Estimates for ideal, clean interfaces

| Compound | Method | Remark | Work of separation [J/m²] |
|---|---|---|---|
| CsCl-type YbIn(100) on trigonal Ta2C(0001) | ML-estimated r2SCAN+rVV10 | - | 3.27 |
| CsCl-type YbIn(100) on orthorhombic Sr2Sn(100) | ML-estimated r2SCAN+rVV10 | this method failed a lab check: work of separation | 1.65 |
| rhombohedral Ga3PO7(11-20) on cubic CdTe(110) | ML-estimated r2SCAN+rVV10 | - | 1.22 |
| Pbcn W2C(010) on P-3m1 Ti2O(0001) | ML-estimated r2SCAN+rVV10 | - | 5.49 |
| trigonal AgScSe2(0001) on orthorhombic BaPdS2(010) | ML-estimated r2SCAN+rVV10 | - | 1.25 |
| tetragonal MnPd(110) on tetragonal Nb5Se4(110) | ML-estimated r2SCAN+rVV10 | - | 1.8 |
| bcc W(110) on rhombohedral MgTiO3(01-12) | ML-estimated r2SCAN+rVV10 | this method failed a lab check: work of separation | 2.03 |
| orthorhombic RuB2(001) on oP10-CrB4(101) | ML-estimated r2SCAN+rVV10 | - | 3.16 |
| Pm-3m ScPt3(100) on P42/mnm MgF2(100) | ML-estimated r2SCAN+rVV10 | this method failed a lab check: work of separation | 0.99 |
| tetragonal CrO2(101) on bcc K(110) | ML-estimated r2SCAN+rVV10 | - | 2.2 |
| Pd(111) coating on B-terminated HfB2(0001) (aluminium diboride structure) | ML-estimated r2SCAN+rVV10 | this method has passed no lab check, and failed one on pairs that react | 4.58 |
| cubic NiAl(110) on monoclinic BaBiO3(111) | ML-estimated r2SCAN+rVV10 | this method failed a lab check: work of separation | 2.91 |
| orthorhombic CaH2(100) on trigonal BeF2(10-10) | ML-estimated r2SCAN+rVV10 | - | 0.95 |
| cementite-type Cr3C(001) on rhombohedral NaHF2(01-12) | ML-estimated r2SCAN+rVV10 | this method failed a lab check: work of separation | 0.96 |
| rhombohedral Sb(01-15) on α-V2C(010) | ML-estimated r2SCAN+rVV10 | - | 2.62 |
| cubic Lu2O3(100) on trigonal Rb2PtC2(10-10) | ML-estimated r2SCAN+rVV10 | - | 0.61 |
| hexagonal Ru(0001) on hexagonal TaSi2(0001) | ML-estimated r2SCAN+rVV10 | - | 5.78 |
| Fm-3m K2SiF6(111) on P63/mmc BaAgSb(0001) | ML-estimated r2SCAN+rVV10 | - | 0.38 |
| tetragonal ScVO4(101) on rhombohedral MoS2(0001) | ML-estimated r2SCAN+rVV10 | - | 0.43 |
| cubic LaZn(110) on hexagonal Hf(10-10) | ML-estimated r2SCAN+rVV10 | - | 2.72 |
| Fd-3m HfW2(100) on P-1 HfZrO4(001) [baddeleyite (001)] | ML-estimated r2SCAN+rVV10 | this method failed a lab check: work of separation | 3 |
| CuPd(110) on ReO3(110) (rhenium trioxide structure) | ML-estimated r2SCAN+rVV10 | this method has passed no lab check, and failed one on pairs that react | 0.91 |
| marcasite-type NiSb2(010) on tetragonal Hf5Te4(110) | ML-estimated r2SCAN+rVV10 | - | 1.02 |
| Cmcm TiSi2(010) on I4/mmm HfH2(112) | ML-estimated r2SCAN+rVV10 | - | 2.69 |